Estimates for ideal, clean interfaces

ML-r2SCAN+rVV10 gives CuAu(101) deposited on Ta-terminated TaN(0001) (ε-TaN type) (remark: this method has passed no lab check, and failed one on pairs that react) a work of separation (WoS) of 4.52 J m-2.
ML-r2SCAN+rVV10 gives P63/mmc Nb2GaC(0001) grown on Fm-3m Au(111) a work of interfacial separation of 4.12 J m-2.
ML-r2SCAN+rVV10 predicts that F-43m GaN(110) grown on P3121 B2O3(01-11) has a work of interfacial separation of 0.79 J m-2.
ML-r2SCAN+rVV10 gives Fm-3m TbTe(100) grown on Fm-3m HfC(100) a work of interfacial separation of 0.93 J m-2.
ML-r2SCAN+rVV10 predicts that P4/mmm FeNi(101) grown on R-3 MgTiO3(0001) (remark: this method failed a lab check: work of separation) has a work of interfacial separation of 1.32 J m-2.
ML-r2SCAN+rVV10 gives Fm-3m ScAs(100) grown on Fm-3m CdF2(110) (remark: this method failed a lab check: work of separation) a work of interfacial separation of 1.43 J m-2.
ML-r2SCAN+rVV10 gives Pm-3m NbO(100) grown on Pm-3m NdCd(100) a work of interfacial separation of 2.72 J m-2.
ML-r2SCAN+rVV10 predicts that Pm-3m FeCo(110) grown on Pnma NiSi(001) has a work of interfacial separation of 3.75 J m-2.
ML-r2SCAN+rVV10 predicts that Fm-3m Ni(111) grown on Fm-3m SnTe(110) (remark: this method failed a lab check: work of separation) has a work of interfacial separation of 1.75 J m-2.
ML-r2SCAN+rVV10 gives Fd-3m ZnCr2O4(100) grown on R-3m KDyS2(10-14) a work of interfacial separation of 1.31 J m-2.
ML-r2SCAN+rVV10 predicts that Fd-3m HfMo2(100) grown on P4/nmm WO3(001) (remark: this method failed a lab check: work of separation) has a work of interfacial separation of 3.43 J m-2.
ML-r2SCAN+rVV10 gives Fd-3m Bi2Ir2O7(111) grown on P21/m Ir4Si5(10-1) a work of interfacial separation of 2.4 J m-2.